# Neural-network predictions for materials that may not exist (not first-principles results)

| formula | symmetry | method | electronic density of states N(EF) with SO coupling [per eV per atom] |
|---|---|---|---|
| Y3IrAl3Ge2 | P-62m | ML-DFT-r2SCAN | 0.243 |
| NbW5Ir2 | P-4m2 | ML-DFT-r2SCAN | 0.633 |
| Nb2PtAl | P4/mmm | ML-DFT-r2SCAN | 0.66 |
| Sr2Mn2Ni7As8 | P2/c | ML-DFT-r2SCAN | 0.515 |
| ErSiGe | Cmcm | ML-DFT-r2SCAN | 0.373 |
| Nb2W2Al | I4/mmm | ML-DFT-r2SCAN | 0.538 |
| Ta3ScGa2B2 | P3m1 | ML-DFT-r2SCAN | 0.292 |
| Sc5Ti12Te4S16 | Fm-3m | ML-r2SCAN+rVV10 | 0.467 |
| CaZnGa2Sn | Imm2 | ML-DFT-r2SCAN | 0.213 |
| ZnAl7 | Fm-3m | ML-DFT-r2SCAN | 0.337 |
| Fe3AgSb8 | P2/m | ML-DFT-r2SCAN | 0.329 |
| MnAg2Sn3 | P-4 | ML-DFT-r2SCAN | 0.389 |